Estimated by a model fitted to DFT

β-Zr2N2S (0001) covered by hexagonal Pd2Si (0001) by ML-estimated r²SCAN+rVV10 (remark: this method failed a lab check: work of separation) → work of separation 1.8 J/m²
orthorhombic Ca2Si (011) covered by α-Pa (101) by ML-estimated r²SCAN+rVV10 (remark: this method failed a lab check: work of separation) → work of separation 1.7 J/m²
antiperovskite Ti3InN (110) covered by fcc Pb (110) by ML-estimated r²SCAN+rVV10 → work of separation 2.5 J/m²
cubic RbI (100) covered by cubic LiBr (110) by ML-estimated r²SCAN+rVV10 → work of separation 0.2 J/m²
α2-Ti3Al (10-10) covered by cubic RuAl (100) by ML-estimated r²SCAN+rVV10 → work of separation 6.4 J/m²
orthorhombic AlInN2 (010) [wurtzite (10-10)] covered by hexagonal V2AlC (0001) by ML-estimated r²SCAN+rVV10 (remark: this method failed a lab check: work of separation) → work of separation 3.3 J/m²
Fd-3m LaNi2(100) on P-3m1 CaZn2As2(0001) by ML-estimated r²SCAN+rVV10 (remark: this method failed a lab check: work of separation) → work of separation 2 J/m²
cubic V3Sn (110) covered by cubic V3Sb (110) by ML-estimated r²SCAN+rVV10 → work of separation 6.9 J/m²
Pmmn RuB2(100) on P6/mmm BaAg5(10-10) by ML-estimated r²SCAN+rVV10 → work of separation 2.3 J/m²
P63/mmc Tl(0001) on I41/amd YVO4(100) by ML-estimated r²SCAN+rVV10 (remark: this method failed a lab check: work of separation) → work of separation 0.5 J/m²
hexagonal ZrNi3 (0001) covered by cubic YB12 (111) by ML-estimated r²SCAN+rVV10 → work of separation 5.4 J/m²
P4/mmm MnAl(201) on Fddd TiGe2(010) by ML-estimated r²SCAN+rVV10 → work of separation 2.6 J/m²
trigonal BaMg2P2 (10-11) covered by tetragonal CuInSe2 (101) by ML-estimated r²SCAN+rVV10 → work of separation 0.8 J/m²
Sc (0001)/SrO-terminated SrTiO3 (001) interface by ML-estimated r²SCAN+rVV10 (remark: this method failed a lab check: a work of adhesion's change between two substrates) → work of separation 1.7 J/m²
I-42d MgGeP2(001) on P63/mmc SrCuAs(10-10) by ML-estimated r²SCAN+rVV10 → work of separation 1.4 J/m²
R-3m Ti8C5(01-12) on Fm-3m NbC(100) by ML-estimated r²SCAN+rVV10 → work of separation 4.4 J/m²